ML estimates for materials that may not exist (not calculations).

Task: estimate the ML-r²SCAN result for the (110) facet of triclinic TcSi23O44(BO3) in P1 (from the bulk band edges).
Answer: ionization potential 5.51 eV

Q: What does ML-r²SCAN give for Mg4ZnIn3 in P4/mmm?
A: The plasma frequency is 8.75 eV.

Q: What does ML-r²SCAN give for hexagonal Be2TaNbO4 in P-6m2 (at 300 kelvin)?
A: The isotopically pure lattice thermal conductivity is 35 W/(m K).

Q: What does ML-HSE give for orthorhombic YLiSe2 in P2_12_12_1?
A: The electronic permittivity is 5.83.

Q: What does ML-r²SCAN give for monoclinic KAlO2(001) surface in C2/c?
A: The ionization potential is 4.79 eV.

Q: What does ML-r2SCAN+rVV10 give for amorphous 53ZnO-32GeO2-15WO3 (mol%) (remark: a learned potential made the glass)?
A: The density is 5.42 g/cm³.

Task: estimate the ML model of a learned potential result for amorphous Si0.5Sr0.4Al0.1O1.186N0.243.
Answer: density 3.46 g/cm³

Task: estimate the ML-r²SCAN result for cubic In31VBi32 in Pm-3m.
Answer: bulk modulus 42.4 GPa

Task: estimate the ML-r²SCAN result for tetragonal Ti8ReFe7(102) surface in I-42m.
Answer: work function 3.84 eV

Q: What does ML-r²SCAN give for tetragonal Rb3Ca3Hg3IrO8 in I4/mmm?
A: The electronic permittivity by r2SCAN is 4.49.

Q: What does ML-r2SCAN with HSE06 band edges give for the Ru2Si/AlGaAs2(001) interface (remark: this method failed a lab check)?
A: The electron barrier is 0.92 eV.

Task: estimate the ML model of a learned potential result for amorphous As29Ge19Si14S35Se3.
Answer: density 3.23 g/cm³